Rough figures, taken from calculations and perturbed at random

Q: What does approximate HSE06 hybrid DFT give for Hf on Y's site next to a vacancy of O in cubic Y2O3 (space group Ia-3)?
A: The transition level above valence band (+2/+1) is 4.28 eV.

Q: What does approximate HSE06 hybrid DFT give for a silicon atom occupying a hafnium lattice site next to a silicon atom occupying a hafnium lattice site in monoclinic hafnium oxide (space group P21/c, no. 14)?
A: The transition level above valence band (+1/0) is 1.07 eV.

Q: What does approximate HSE06 hybrid DFT give for hydrogen at an interstitial site next to a carbon atom occupying an aluminum lattice site in sapphire (alumina) (remark: C_Al–H_i(+2) may not be converged)?
A: The transition level above valence band (+2/0) is 3.73 eV.

Task: estimate the approximate HSE06 hybrid DFT result for the phosphorus–vacancy pair in diamond (carbon).
Answer: transition level above valence band (+1/0) 0.32 eV